Calculated results with some random noise added

approximate HSE06 gives a missing O atom paired with a missing O atom in cubic Y2O3 (remark: at or just beyond a band edge in HSE06) a transition level ε(-1/-3) measured from the VBM of 5.25 eV.
approximate HSE06 predicts that P on Si's site next to Ti on Hf's site in HfSiO4 (space group I41/amd) (remark: P_Si–Ti_Hf(-5) may not be converged) has a transition level ε(-3/-5) measured from the VBM of 7.29 eV.
approximate HSE06 gives O on F's site next to a vacancy of F in CaF2 (space group Fm-3m) an acceptor ionization energy (0/-1) of 8.03 eV.
approximate HSE06 gives Ga on Hf's site next to Ti on Hf's site in HfZrO4 (space group Pc) (an ordered alloy) a transition level ε(-1/-2) measured from the VBM of 3.89 eV.
approximate HSE06 predicts that As on Ga's site next to Sn on Ga's site in zinc-blende GaAs (space group F-43m) has a transition level ε(+2/+1) measured from the VBM of 0.75 eV.
approximate HSE06 predicts that a missing N atom paired with C replacing B in c-BN (remark: C_B–v_N(-2) can rearrange into a lower defect; the host may rearrange around C_B–v_N(-2); C_B–v_N can rearrange into a lower defect) has a transition level ε(0/-2) measured from the VBM of 4.52 eV.
approximate HSE06 predicts that Cd replacing Al in AlN has an acceptor ionization energy (0/-1) of 0.88 eV.
approximate HSE06 predicts that the Ga self-interstitial paired with B replacing Ga in GaN has a transition level ε(+1/0) measured from the VBM of 2.9 eV.
approximate HSE06 gives interstitial F in bixbyite In2O3 (space group Ia-3) (remark: F_i(+1) can rearrange into a lower defect; F_i can rearrange into a lower defect) a transition level ε(+1/0) measured from the VBM of 0.73 eV.
approximate HSE06 predicts that the C self-interstitial paired with Ga replacing Si in 4H-SiC has an acceptor ionization energy (0/-1) of 2.13 eV.
approximate HSE06 predicts that a H interstitial paired with F replacing O in wurtzite BeO (space group P63mc) has a transition level ε(0/-2) measured from the VBM of 8.33 eV.
approximate HSE06 gives Sn replacing Ga paired with F replacing O in ZnGaInO4 (space group P2/m) (an ordered alloy) a transition level ε(+2/0) measured from the VBM of 2.66 eV.
approximate HSE06 gives a N interstitial paired with Sn replacing Hf in baddeleyite-type HfO2 a transition level ε(+2/+1) measured from the VBM of 1.95 eV.
approximate HSE06 gives Cl on O's site next to Sr on Zr's site in monoclinic ZrO2 (space group P21/c) a transition level ε(+4/+3) measured from the VBM of -0.37 eV.
approximate HSE06 gives C replacing O paired with B replacing Si in α-quartz SiO2 (remark: B_Si–C_O(+3) may not be converged; the host may rearrange around B_Si–C_O(+3)) a transition level ε(+3/+1) measured from the VBM of 1.01 eV.
approximate HSE06 predicts that Si on Ga's site next to a vacancy of Ga in zinc-blende GaP (space group F-43m) (remark: Si_Ga–v_Ga can rearrange into a lower defect) has an acceptor ionization energy (0/-1) of 0.34 eV.
approximate HSE06 gives S on P's site next to Si on In's site in zinc-blende InP (space group F-43m) a transition level ε(+2/+1) measured from the VBM of 1.49 eV.
approximate HSE06 predicts that Cl on O's site next to Zn on Cu's site in Cu2O (space group Pn-3m) (remark: the host may rearrange around Cl_O–Zn_Cu(-1); the host may rearrange around Cl_O–Zn_Cu(-2)) has a transition level ε(-1/-2) measured from the VBM of 2.21 eV.
approximate HSE06 gives Hf replacing Al paired with C replacing O in α-Al2O3 (space group R-3c) a transition level ε(+1/0) measured from the VBM of 3.27 eV.
approximate HSE06 gives a missing N atom paired with B replacing Si in β-Si3N4 a transition level ε(+2/0) measured from the VBM of 0.97 eV.
approximate HSE06 predicts that a substitutional P impurity paired with a substitutional Al impurity in C (space group Fd-3m) has a transition level ε(0/-2) measured from the VBM of 5.06 eV.
approximate HSE06 gives Li replacing Mg in MgO an acceptor ionization energy (0/-1) of -0.04 eV.
approximate HSE06 predicts that N on O's site next to interstitial H in rutile GeO2 (space group P42/mnm) (remark: N_O–H_i(+6) can rearrange into a lower defect; N_O–H_i(+6) may not be converged; N_O–H_i(+4) may not be converged; the host may rearrange around N_O–H_i(+6)) has a transition level ε(+6/+4) measured from the VBM of 0.15 eV.
approximate HSE06 predicts that a substitutional Pt impurity paired with a substitutional In impurity in Si has an acceptor ionization energy (0/-1) of 0.59 eV.
approximate HSE06 predicts that As replacing Te in CdTe (remark: the host may rearrange around As_Te(+1)) has a transition level ε(+1/-1) measured from the VBM of 0.51 eV.
approximate HSE06 gives Y replacing Ti paired with Nb replacing Ti in anatase TiO2 (remark: the host may rearrange around Nb_Ti–Y_Ti(+2)) a transition level ε(+2/+1) measured from the VBM of 0.59 eV.
approximate HSE06 predicts that the Ga self-interstitial paired with Be replacing Ga in β-Ga2O3 (space group C2/m) (remark: Be_Ga–Ga_i(+2) has rearranged away from the named sites; the host may rearrange around Be_Ga–Ga_i(0); at or just beyond a band edge in HSE06) has a transition level ε(+2/0) measured from the VBM of 4.12 eV.